Neural-network predictions for possibly hypothetical materials (not simulated directly).

According to ML-HSE, a (100)-oriented SmK3I6 surface [P21/c, monoclinic] (from the bulk band edges) (remark: 4f levels left out) has an ionization energy of 6.74 eV.